Machine-learning estimates, not calculations

## Na(110) on MgF2(101) (rutile structure)
ML-estimated r2SCAN+rVV10 results
remark: this method failed a lab check: a work of adhesion's change between two substrates
work of separation: 0.4 J/m²

## HfSi(001) on a Rb2PbCl6(110) substrate
ML-estimated r2SCAN+rVV10 results
remark: this method failed a lab check: work of separation
work of separation: 1.6 J/m²

## Ga(111) on a Nb2C(011) substrate
ML-estimated r2SCAN+rVV10 results
work of separation: 2.8 J/m²

## Pm-3m SrMg(110) on Pbam Ca2SnO4(010)
ML-estimated r2SCAN+rVV10 results
remark: this method failed a lab check: work of separation
work of separation: 2.7 J/m²

## RbLuSe2(10-14) on a CoSb3(110) substrate
ML-estimated r2SCAN+rVV10 results
work of separation: 0.7 J/m²

## TiW(100) [bcc (100)] on a CuPN2(101) substrate
ML-estimated r2SCAN+rVV10 results
remark: this method failed a lab check: work of separation
work of separation: 4.5 J/m²

## Zr5Al3C(10-10) on a BaSrTi2O6(110) [perovskite (100)] substrate
ML-estimated r2SCAN+rVV10 results
remark: this method failed a lab check: work of separation
work of separation: 2.3 J/m²

## film of Fe(110) on TiSi2(001) (C54 structure)
ML-estimated r2SCAN+rVV10 results
remark: this method has passed no lab check, and failed one on pairs that react
work of separation: 4.6 J/m²

## Cu3Al(001) on a Mg2NF(001) substrate
ML-estimated r2SCAN+rVV10 results
remark: this method failed a lab check: work of separation
work of separation: 1.3 J/m²

## TaN(10-10) [P-62m] on an YAlO3(110) substrate
ML-estimated r2SCAN+rVV10 results
remark: this method failed a lab check: work of separation
work of separation: 2.8 J/m²

## film of Pb(001) on B-terminated Mo2B(001) (CuAl2 type)
ML-estimated r2SCAN+rVV10 results
remark: this method has passed no lab check, and failed one on pairs that react
work of separation: 1.6 J/m²

## RuAl(100) on a LiO(11-20) substrate
ML-estimated r2SCAN+rVV10 results
remark: this method failed a lab check: work of separation
work of separation: 4.2 J/m²